Estimates from a network trained on simulations for real and hypothetical materials (not simulated directly)

SrPt(PO4)2 in C2/c, monoclinic was studied in ML-HSE06, where its estimated band gap Eg equals 3.51 eV. Within ML-HSE06, K3Mo2Br9 in P63/m is found to have an estimated band gap Eg of 3.09 eV. BaGeAs2 in I-42d, tetragonal was studied in ML-HSE06+D3, where its estimated band gap Eg equals 0.61 eV. Within ML-HSE06, K4Mg2OSe3 in P-6, hexagonal is found to have an estimated band gap Eg of 3.18 eV.